Machine-learning estimates, not calculations

the BaF2(110)/BiInO3(010) interface was studied in surrogate r2SCAN+rVV10, where its work of separation per unit area equals 0.8 J/m2.
the tetragonal MoO2(100)/Ag(100) interface was studied in surrogate r2SCAN+rVV10, where its work of separation per unit area equals 0.9 J/m2.